Estimates from a network trained on simulations for known or invented materials (not simulated directly)

Sr₄Ru₃O₁₀ (space group Cmce, orthorhombic), neutral ruthenium monovacancy, Ru-rich regime by ML-r2SCAN => ΔE_f without atomic relaxation 4.5 eV
BeRh₂F₈ (space group P2₁/c, monoclinic), neutral rhodium monovacancy, Rh-rich regime by ML-r2SCAN => ΔE_f without atomic relaxation 6 eV
RbAg₄Se₃ (space group P4/mmm, tetragonal), neutral rubidium monovacancy, Rb-rich regime by ML-r2SCAN => ΔE_f without atomic relaxation 3.1 eV
AgCdF3 (space group R-3), neutral Ag vacancy, Ag-rich by ML-r2SCAN => ΔE_f without atomic relaxation 1.4 eV
TiCr2ZnC2 (space group P63/mmc), neutral Zn vacancy, Zn-rich by ML-r2SCAN => ΔE_f without atomic relaxation 1.8 eV
SnSe2 (space group P21/c), neutral Se vacancy, Se-rich by ML-r2SCAN+rVV10 => ΔE_f without atomic relaxation 2.0 eV
BaNi2 (space group Fd-3m), neutral Ni vacancy, Ni-rich by ML-r2SCAN => ΔE_f without atomic relaxation 0.7 eV
BaCo₂ (space group Fd3̄m, cubic), neutral cobalt monovacancy, Co-rich regime by ML-r2SCAN => ΔE_f without atomic relaxation 0.6 eV
WNi2Pd6 (space group C2/m), neutral W vacancy, W-rich by ML-r2SCAN => ΔE_f without atomic relaxation 1.8 eV
Ba₃PbZrS₆ (space group R3̄c, rhombohedral), neutral sulfur monovacancy, S-rich regime by ML-r2SCAN => ΔE_f without atomic relaxation 4.1 eV
Ir₃Au₇ (space group Im3̄m, cubic), neutral iridium monovacancy, Ir-rich regime by ML-r2SCAN => ΔE_f without atomic relaxation 0.8 eV
WMoTe4 (space group Pmc21), neutral Te vacancy, Te-rich by ML-r2SCAN => ΔE_f without atomic relaxation 2.9 eV